{"formula": "Si0.78125Ge0.21875/Si0.96875Ge0.03125 heterojunction grown on MgS(110)", "xc": "ML-HSE06 with spin–orbit coupling", "remark": "this method failed a lab check", "valence band step from Si0.96875Ge0.03125 to Si0.78125Ge0.21875 [eV]": 0.1}
{"formula": "Zn0.625Mg0.375S/Si0.34375Ge0.65625 heterojunction grown on Ge(110)", "xc": "ML-HSE06 with spin–orbit coupling", "remark": "this method failed a lab check", "valence band step from Si0.34375Ge0.65625 to Zn0.625Mg0.375S [eV]": -2.1}
{"formula": "GaP0.25Sb0.75/In0.6875Ga0.3125As0.5P0.5 heterojunction grown on InP(001)", "xc": "ML-HSE06 with spin–orbit coupling", "remark": "this method failed a lab check", "valence band step from In0.6875Ga0.3125As0.5P0.5 to GaP0.25Sb0.75 [eV]": 0.7}
{"formula": "Al0.375Ga0.625P/In0.3125Al0.6875As0.0625P0.9375 on In0.0625Al0.9375P(001)", "xc": "ML-HSE06 with spin–orbit coupling", "remark": "this method failed a lab check", "valence band step from In0.3125Al0.6875As0.0625P0.9375 to Al0.375Ga0.625P [eV]": 0.0}
{"formula": "In0.4375Ga0.5625As0.125P0.875/InP heterojunction grown on In0.625Ga0.375P(001)", "xc": "ML-HSE06 with spin–orbit coupling", "remark": "this method failed a lab check", "valence band step from InP to In0.4375Ga0.5625As0.125P0.875 [eV]": 0.0}
{"formula": "Al0.75Ga0.25N/Mg0.1875Cd0.0625Zn0.75O heterojunction grown on GaN(0001)", "xc": "ML-HSE06 with spin–orbit coupling", "remark": "this method failed a lab check", "valence band step from Mg0.1875Cd0.0625Zn0.75O to Al0.75Ga0.25N [eV]": -0.4}
{"formula": "In0.25Al0.4375Ga0.3125N/AlN heterojunction grown on GaN(10−10)", "xc": "ML-HSE06 with spin–orbit coupling", "remark": "this method failed a lab check", "valence band step from AlN to In0.25Al0.4375Ga0.3125N [eV]": 0.6}
{"formula": "Zn0.875Cd0.125Se/Zn0.5625Cd0.4375Se0.75Te0.25 heterojunction grown on Zn0.875Cd0.125Se(001)", "xc": "ML-HSE06 with spin–orbit coupling", "remark": "this method failed a lab check", "valence band step from Zn0.5625Cd0.4375Se0.75Te0.25 to Zn0.875Cd0.125Se [eV]": -0.5}